Within ML-r²SCAN+rVV10, a neutral vacancy on the Cl sublattice (V_{Cl}) in K5ICl4 (space group C2/m) (Cl-rich) is found to have a formation energy of 4.96 eV. AuSn5As4 (space group I4/mmm) was studied in ML-DFT (r2SCAN), where its plasma frequency equals 6.97 eV.